These calculated values have been blurred a little, so none is exact.

For monolayer arsenene on In(101) (remark: this method failed a lab check: a barrier's change between two contacts, against spectra), we find the approximate r²SCAN+rVV10 with HSE06 band edges Schottky barrier height for electrons to be about 0.77 eV.
We consider the hexagonal Ti (10-10)/monoclinic ZrO2 (110) interface (remark: this method failed a lab check: a barrier's change between two metals on one substrate), for which the approximate r²SCAN+rVV10 with HSE06 band edges Schottky barrier height for electrons is about 1.13 eV.
The Schottky barrier height for electrons for the cubic Co2FeSi (111)/trigonal CaMg2Bi2 (0001) interface (remark: this method failed a lab check: a barrier's change between two metals on one substrate), according to approximate r²SCAN+rVV10 with HSE06 band edges, is about 0.50 eV.
For Tm/InP (001) (remark: this method failed a lab check: a barrier's change between two contacts on one III–V crystal; this method failed a lab check: a barrier's change between two nitrides or other such compounds on Si or Ge; 4f levels left out), approximate r²SCAN with HSE06 band edges gives the Schottky barrier height for electrons as about -0.5 eV.
With approximate r²SCAN+rVV10 with HSE06 band edges, the Schottky barrier height for electrons for the cubic NbN (100)/rhombohedral B6As (10-11) interface (remark: this method failed a lab check: a barrier's change between two metals on one substrate) is 1.9 eV.
Estimated Schottky barrier height for electrons for RhPb/AlGaAs2 (110) (remark: this method failed its lab check) (approximate r²SCAN with HSE06 band edges): about 1.11 eV.
For LaRh2/c-BN (110) (remark: this method failed its lab check), the Schottky barrier height for electrons at the approximate r²SCAN with HSE06 band edges level of theory is about 1.8 eV.
For Ir2Si/Si (001), with segregated F (remark: this method failed its lab check), we find the approximate r²SCAN with HSE06 band edges Schottky barrier height for electrons to be 0.60 eV.
If you need the Schottky barrier height for electrons for Al(001) on WO3(001) (monoclinic tungsten trioxide structure), approximate r²SCAN+rVV10 with HSE06 band edges gives 0.29 eV.
For the Schottky barrier height for electrons of R-3m Pt2Te3(0001) on I-43d Bi4Si3O12(110) (remark: this method failed a lab check: a barrier's change between two metals on one substrate), approximate r²SCAN+rVV10 with HSE06 band edges yields about 1.86 eV.
Here the Schottky barrier height for electrons for the orthorhombic SrRuO3 (010)/tetragonal BaTiO3 (100) interface (remark: this method failed a lab check: a barrier's change between two metals on one substrate) is given by approximate r²SCAN+rVV10 with HSE06 band edges as 0.9 eV.
Entry for Fd-3m LaRh2(110) on R-3m B6P(10-11) (remark: this method failed a lab check: a barrier's change between two metals on one substrate): approximate r²SCAN+rVV10 with HSE06 band edges Schottky barrier height for electrons = about 1.7 eV.
The Schottky barrier height for electrons that approximate r²SCAN with HSE06 band edges assigns to Ca2In on InAlAs2(001) (remark: this method failed its lab check) is about 0.29 eV.
